Estimates for ideal, clean interfaces

compound; theory; remark; work of separation [J/m²]
Al(001) on YTaO4(010) (M′-fergusonite structure); ML-r2SCAN+rVV10; this method failed a lab check: a work of adhesion's change between two substrates; 0.7
YAg(111) [Pm-3m] on MgS(100) [Fm-3m]; ML-r2SCAN+rVV10; this method failed a lab check: work of separation; 1
P63/mmc RhTe(10-10) on Pnma HfSi(001); ML-r2SCAN+rVV10; -; 1.9
R-3m PtCoO2(01-12) on Pnnm FeSe2(101); ML-r2SCAN+rVV10; this method failed a lab check: work of separation; 1.3
Hf₂Si(001) [I4/mcm] on HfC(100) [Fm-3m]; ML-r2SCAN+rVV10; -; 3.6
P4/mmm TiAl(001) on Immm V3B4(001); ML-r2SCAN+rVV10; -; 4.8
Er(10-10) [P6₃/mmc] on PtSi(011) [Pnma]; ML-r2SCAN+rVV10; -; 3.9
CdSnAs₂(110) [I-42d] on PbBrF(001) [P4/nmm]; ML-r2SCAN+rVV10; -; 0.3
TmTl(111) [Pm-3m] on TiO₂(101) [P4₂/mnm]; ML-r2SCAN+rVV10; this method failed a lab check: work of separation; 2.7
Dy(0001) [P6₃/mmc] on ZrO₂(101) [P4₂/nmc]; ML-r2SCAN+rVV10; this method failed a lab check: work of separation; 2.2
BaHCl(001) [P4/nmm] on CaSO₄(010) [Cmcm]; ML-r2SCAN+rVV10; -; 0.2
P6/mmm TiB2(10-11) on Fm-3m LiCl(100); ML-r2SCAN+rVV10; this method failed a lab check: work of separation; 0.4
Ti₂Se(100) [Pnnm] on Li₂AgSb(110) [F-43m]; ML-r2SCAN+rVV10; this method failed a lab check: work of separation; 1.7
6H SiC(0001)B on P-3m1 MgBe2N2(0001); ML-r2SCAN+rVV10; -; 2.6
Ca(001)–PdSi(011) interface; ML-r2SCAN+rVV10; this method has passed no lab check, and failed one on pairs that react; 2.4
Cd(10-10) [P6₃/mmc] on Cs₂S(100) [Pnma]; ML-r2SCAN+rVV10; this method failed a lab check: work of separation; 0.4